Na$_3$AuO$_3$ (space group P4$_2$/mnm) | ML-r²SCAN | static dielectric constant: 7.1
Li$_4$Ca$_4$VP$_3$O$_{16}$ (space group P2$_1$/m) | ML-r²SCAN | static dielectric constant: 9.8
NdBiO$_3$ (space group R3c) | ML-r²SCANh | static dielectric constant: 20.8
KBe(BH$_4$)$_3$ (space group R3) | ML-r²SCAN | static dielectric constant: 4.46
SrTiO$_3$ (space group P2$_1$/m) | ML-r²SCAN | static dielectric constant: 10.3
CaSc$_2$S$_4$ (space group Cmcm) | ML-r²SCAN | static dielectric constant: 22.3
CaSiO$_2$ (space group P2$_1$) | ML-r²SCAN | static dielectric constant: 12.5
LaYTe$_3$ (space group I$\bar{4}$2d) | ML-r²SCAN | static dielectric constant: 24.4
Ba$_2$Hf$_7$O$_{16}$ (space group R$\bar{3}$) | ML-HSE | static dielectric constant: 18.7
LiTlTiGeO6 (space group Cm) | ML-r²SCAN | static dielectric constant: 27.7
AlV$_3$O$_9$ (space group C2/m) | ML-r²SCAN+U | static dielectric constant: 18.3
Ni$_2$HfO$_5$ (space group Pbam) | ML-r²SCAN and HSE06 | static dielectric constant: 14.5
V10Zn2Ni5P8O40 (space group C2/m) | ML-r²SCAN+U and HSE06 | static dielectric constant: 9.1
Sc6CrCo3F29 (space group C2/m) | ML-r²SCAN+U and HSE06 | static dielectric constant: 7.2
Ag$_2$HgGeS$_4$ (space group I$\bar{4}$2m) | ML-r²SCAN | static dielectric constant: 13.6
Cs$_2$UTeO$_7$ (space group Ama2) | ML-r²SCAN | static dielectric constant: 12.3